Ca$_{2}$PdNi$_{3}$Sn$_{4}$ (P$\bar{4}$m2) | ML-DFT-r2SCAN | interband ε2 (0.5 eV) 73
ZrCoGa5 (P4/mmm) | ML-DFT-r2SCAN | interband ε2 (0.5 eV) 32.5
Sc2Au2Ga (P4/mbm) | ML-DFT-r2SCAN | interband ε2 (0.5 eV) 52
Nb$_{2}$Al$_{7}$Pd$_{11}$ (R$\bar{3}$m) | ML-DFT-r2SCAN | interband ε2 (0.5 eV) 90
Bi$_{2}$Pd$_{3}$ (Cmce) | ML-DFT-r2SCAN | interband ε2 (0.5 eV) 94
Ti$_{2}$V$_{4}$C$_{5}$ (R$\bar{3}$m) | ML-DFT-r2SCAN | interband ε2 (0.5 eV) 68
Ca$_{7}$In$_{3}$Ni$_{3}$AgRh$_{3}$Au$_{2}$ (Pmma) | ML-DFT-r2SCAN | interband ε2 (0.5 eV) 71
Mg$_{3}$Al$_{5}$Ga$_{2}$Ni$_{3}$Pt (Fmmm) | ML-DFT-r2SCAN | interband ε2 (0.5 eV) 89